Learned estimates of DFT results for materials that may not exist (not first-principles results)

formula, symmetry, functional, static dielectric constant κ
Ca2ScAg2BiF12, R-3m, ML-DFT-r2SCAN, 11.1
CaMg3Se4, P-3m1, ML-DFT-r2SCAN, 12.6
RaSrMg2Sb2O, I4mm, ML-r2SCAN and r2SCAN+rVV10, 16.7
NH4HS2O7, P2_1/c, ML-r2SCAN and r2SCAN+rVV10, 4.77
Ag7HgHfNb7O24, R3, ML-r2SCANh, 63.5
Tm(SeO3)F, Pnma, ML-DFT-r2SCAN, 8.0
Ba3Mn7O10, Pmmm, "ML-r2SCAN+U, with HSE06's ε∞", 18.6
GeSi2O2, P42/mnm, ML-r2SCANh, 8.6
Ca3P6O6La8, Cc, ML-DFT-r2SCAN, 29.4
Zn3MnTe4, P3m1, "ML-r2SCAN, with HSE06's ε∞", 9.4
NaLuP2S6, P-1, ML-DFT-r2SCAN, 10.1
LaAgTe2Se6, P6_3cm, ML-r2SCAN and r2SCAN+rVV10, 28.2
Sr5Ta4O15, P-3m1, ML-r2SCANh, 50.4
Ba2CaSn3As2P4, P-1, ML-HSEsol, 17.1
MnGaAlSe4, I-4, ML-DFT-r2SCAN, 8.7
Ca2Al5F19, P-1, ML-r2SCAN and HSE06, 6.54
LuScO3, Fmmm, ML-DFT-r2SCAN, 15.7
BaAlSiBiO6, P2_1, ML-DFT-r2SCAN, 17.1
CoSn6IrF6, R-3, ML-r2SCAN and r2SCAN+rVV10, 18.3
RbLiUSe3, Cmcm, ML-DFT-r2SCAN, 11.5
Ge8Bi7Sb7O44, P312, ML-DFT-r2SCAN, 18.8
HgZnSi2P4, I-4, ML-r2SCANh, 12.4
C6H10O6, C2, ML-r2SCAN+rVV10, 3.86
Mg3MoAs9O20, Pm, ML-r2SCAN+U and PBEsol+U, 9.1
Ba2ScGaS5, Cmc2_1, ML-r2SCAN and r2SCAN+rVV10, 12.7
CaO3, Aea2, ML-DFT-r2SCAN, 9.1
fairfieldite (Ca2Mn(PO4)2·2H2O), -, ML-r2SCAN+U and HSE06, 8.5
Bi2MgTiO6, R3, ML-DFT-r2SCAN, 42.6
CuP3O9·3H2O, P-6, ML-DFT-r2SCAN, 5.93
KCoCl3, Pm-3m, ML-r2SCAN+U and HSE06, 9.4
SrGe6N8, Imm2, ML-DFT-r2SCAN, 16.8
Li2PdBr4, Cmce, ML-DFT-r2SCAN, 9.2